README: all listed values are machine-learned estimates of what the stated method would give and should not be cited as calculations or measurements. Some random noise has been added.

ML-predicted r2SCAN puts the interfacial work of separation (both surfaces relaxed, impurity retained by the one that binds it more strongly) for Pb(001) on X2 oxyorthosilicate-type Y2SiO5(001) with 5.5 B atoms per square nanometre between them (remark: not checked against measurements) at 0.42 J/m².
Density functional theory with ML-predicted r2SCAN puts the separation energy per unit area (after relaxation, impurity kept on the side that minimizes the energy) for an interface holding an amount of B equivalent to 1/3 ML between TiAl(101) and polar orthorhombic hafnia-type ZrO2(210) (remark: not checked against measurements) at about 1.6 J/m².
Question: For Pt-ended PtCoO2(0001) (delafossite structure) coated with Co(0001), with 6.3e14 atoms/cm² of C at the boundary (remark: this method has passed no lab check, and failed one on pairs that react), what is the relaxed separation energy per unit area in ML-predicted r2SCAN+rVV10? Answer: 5.3 J/m².
For a layer of Pd(001) on a substrate of delafossite-type PtCoO2(01-12) with N at an areal density of 4.3 nm^-2 sandwiched between them (remark: this method has passed no lab check, and failed one on pairs that react), the relaxed work of separation (cost per unit area of detaching the film, with the impurity on the more favourable face) at the ML-predicted r2SCAN+rVV10 level of theory is 1.6 J/m2.
